{"formula": "LaIr2O6", "sg": "P42/mnm, #136", "case": "neutral missing O atom, O-rich", "xc": "ML-r2SCAN meta-GGA", "E_form [eV]": 3.11}
{"formula": "YAu2Te3 (111) surface", "sg": "P4mm, #99", "xc": "ML-r²SCAN+rVV10", "WF [eV]": 4.84}
{"formula": "Rh", "case": "isolated V solute atom", "xc": "ML-r2SCAN meta-GGA", "solution energy relative to the elemental solute [eV]": -1.73}
{"formula": "Ra3SrCa2W2O12", "sg": "P1, #1", "xc": "ML-r2SCAN meta-GGA", "remark": "without LO-TO splitting", "top zone-centre optical mode [cm-1]": 833}
{"formula": "AcAl6Ga3N10", "sg": "P-1", "xc": "ML-r2SCAN meta-GGA", "heat of formation [eV atom⁻¹]": -1.25}
{"formula": "Ta2NbB2", "sg": "P4/mbm", "xc": "an ML model of the bands' velocities (r²SCAN, with PBEsol's spin-orbit correction)", "r2SCAN plasma frequency [eV]": 4.49}
{"formula": "ZrVN3", "sg": "Pnma, #62", "xc": "ML-HSE06 hybrid DFT", "predicted bandgap [eV]": 0.40}
{"formula": "LaSeBr", "sg": "Pnma", "xc": "ML-r²SCAN+rVV10", "bulk modulus K [GPa]": 56}
{"formula": "Ti2Ta2PtC3", "sg": "P63/mmc, #194", "xc": "ML-r2SCAN meta-GGA", "bulk modulus K [GPa]": 259}
{"formula": "Ba2Ag2US6", "sg": "P-62m, #189", "xc": "ML-HSE06 hybrid DFT", "predicted bandgap [eV]": 1.16}
{"formula": "Ba7Ti(BO3)6", "sg": "R-3", "case": "(11-20) surface, from the bulk band edges", "xc": "ML-HSE06 hybrid DFT", "E_vac − E_VBM [eV]": 4.53}
{"formula": "Hg3TeSe2", "sg": "C2, #5", "case": "Se self-interstitial, Δμ at the growth limit of lowest defect ΔHf", "xc": "ML-r²SCAN+rVV10 with HSE06 band edges", "remark": "further charges may be stable", "defect formation energy E^f for a mid-gap Fermi level [eV]": 1.27}
{"formula": "Ti4Be5Ge3", "sg": "Pm, #6", "xc": "ML-r2SCAN meta-GGA", "bulk modulus K [GPa]": 139}
{"formula": "Ca0.5Pb0.5Zr0.25Hf0.75O3/SrZrO3 on SrHf0.25Ti0.75O3(001)", "xc": "an ML model of a dielectric-dependent hybrid + SOC", "remark": "this method failed a lab check", "conduction band offset ΔEc (positive if lower in Ca0.5Pb0.5Zr0.25Hf0.75O3) [eV]": -0.01}
{"formula": "Hf3ZrNb8", "sg": "R3m, #160", "xc": "ML-r2SCAN meta-GGA", "room-temperature resistivity [uOhm cm]": 94}
{"formula": "Zr3O2N2I2", "sg": "P-3m1, #164", "xc": "ML-HSE06 hybrid DFT", "predicted bandgap [eV]": 1.65}
{"formula": "CaHf2Sn4", "sg": "I4/mmm, #139", "xc": "ML-r2SCAN meta-GGA", "bulk modulus K [GPa]": 75}
{"formula": "CsB7O10(ONa)2", "sg": "C2/c, #15", "xc": "ML-r2SCAN meta-GGA", "electron effective mass m* [m₀]": 0.63}
{"formula": "MgB2O4", "sg": "Fdd2, #43", "xc": "ML-r2SCAN meta-GGA", "electron effective mass m* [m₀]": 0.55}
{"formula": "c-BN (110) on top of KBr (110)", "xc": "ML-r²SCAN+rVV10 with HSE06 band edges", "valence band offset ΔEv (positive if lower in KBr) [eV]": -0.36}
{"formula": "interface between MgB2 and Si (111)", "xc": "ML-r2SCAN meta-GGA", "interfacial energy per unit area (γ_int) [J m-2]": 0.92}
{"formula": "amorphous Al2O3 covered by Sb3Cu", "xc": "ML-r2SCAN meta-GGA", "remark": "a learned potential made the glass", "work per unit area to separate the interface without relaxation [J m-2]": 0.25}
{"formula": "Zr6FeAl2 on InAs(001)", "xc": "ML-r2SCAN meta-GGA", "interfacial energy per unit area (γ_int) [J m-2]": -0.59}
{"formula": "Ba3In2Si2", "sg": "C2/m, #12", "xc": "ML-r2SCAN meta-GGA", "bare plasma frequency ωpl [eV]": 2.24}